Calculated results with some random noise added

formula  space group  system  theory  remark  result
zinc-blende GaSb  -  Ga-vacancy-assisted migration of Ga-site Zr, q = -2  approximate r2SCAN  -  migration barrier at least along [1 2 1̄] 1.87 eV
anatase TiO₂  -  Ti-vacancy-assisted migration of Ti-site Sn, q = -4  approximate r2SCAN  The r2SCAN search in 96 sites also met a path whose top is at only about 2.1 eV  barrier to long-range migration in three dimensions 2.95 eV
diamond-cubic Ge  -  interstitial Mn diffusion, q = +1, unpaired electrons: 4  approximate r2SCAN  At the lowest form or the saddle a carrier is only weakly bound, and spreads over much of the supercell  barrier to long-range migration in three dimensions 0.3 eV
wurtzite AlN  -  interstitial Zr diffusion, q = +2  approximate r2SCAN  -  E_m in the (0 0 1) plane 1.8 eV
fluorite-type NiSi₂  -  Si-vacancy-assisted migration of Si-site B  approximate r2SCAN  -  barrier to long-range migration in three dimensions 1.28 eV
zinc-blende GaAs  -  interstitial B diffusion, q = +1  approximate HSE06  -  barrier to long-range migration in three dimensions 1.03 eV
SiGe  F-43m  P migration by the interstitial mechanism, ordered zinc-blende, charge -1  approximate r2SCAN  -  barrier to long-range migration in three dimensions 0.95 eV
zinc-blende ZnTe  -  interstitial Li diffusion, q = +1  approximate HSE06  -  barrier to long-range migration in three dimensions 0.32 eV
GaP  F-43m  Ca migration by the interstitial mechanism, zinc-blende, charge +2  approximate r2SCAN  -  barrier to long-range migration in three dimensions 1.65 eV